Estimates, from a fitted model

ML-estimated volume per atom [Å³]
Sr3MgGe2O8 = 13.6
CsIn2CuSe4 = 30
PbSe0.94S0.06O3 = 16.0
thallium(I) tungstate = 19.3
Fe3Zn2Sn3F25 = 13.5
CsZnSClO4 = 19.6
AlBi3(CoO3)4 = 12.2
Tl2SnSe3S9 (P-3c1) = 26
SnSbAlO4 = 14.9
NaC4SO3F9 = 13.4
P2AlAgSe6 = 23
AgH2OF = 10.8
Ba4YSbO8 = 17.0
Ba2Zn2Sb2O = 26
Na2ZrHF7 = 12.7
YAs5O14 = 13.4